| Formula | Space group | Theory | Arithmetic mean of the phonon frequencies [cm^-1] |
|---|---|---|---|
| CsK3P4S8 | Cm, #8 | ML-r2SCAN+rVV10 | 214 |
| AcZrO2N | Pnma, #62 | ML-r²SCAN | 291 |
| CoIr2Pt2S8 | Amm2, #38 | ML-r²SCAN | 254 |
| Sr2Ta2O7 | P-1, #2 | ML-r²SCAN | 339 |
| Sr2Sc2NiRu2O12 | R-3, #148 | ML-r2SCAN+U | 332 |
| K2Ba(CO3)2 | R-3m, #166 | ML-r²SCAN | 463 |
| Ca2GaNbO6 | P21/c | ML-r²SCAN | 346 |
| Ba3Y4Nb2O14 | I-4, #82 | ML-r²SCAN | 304 |
| YMg4Zn | F-43m, #216 | ML-r²SCAN | 164 |
| NaO2 | P4/m, #83 | ML-r²SCAN | 301 |
| Ba3Pd10O17 | R-3m, #166 | ML-r2SCAN+U | 332 |
| Ba3(InO3)(PO4) | Cm, #8 | ML-r²SCAN | 330 |
| Zn2Fe3InO8 | R-3m, #166 | ML-r2SCAN+U | 344 |
| Ac3NbO7 | Pnma, #62 | ML-r²SCAN | 282 |
| YbBi2O4Cl | P4/mmm, #123 | ML-r²SCAN | 260 |
| Sr2As2O7 | Pnma | ML-r²SCAN | 368 |
| Li2ZnF4 | Cmmm, #65 | ML-r²SCAN | 286 |
| LaMnTeO6 | P-31c, #163 | ML-r²SCAN | 360 |
| Ce6TaO8 | Fm-3m, #225 | ML-r²SCAN | 243 |
| La6Hf6TaO11 | Fm-3m, #225 | ML-r²SCAN | 243 |
| AgAlCr4S8 | F-43m, #216 | ML-r²SCAN | 252 |
| Cu2MgGeTe2S2 | C2, #5 | ML-r²SCAN | 172 |
| MnIr2F9 | P321, #150 | ML-r2SCAN+U | 282 |
| HgMgTe2 | Cm, #8 | ML-r2SCAN+rVV10 | 120 |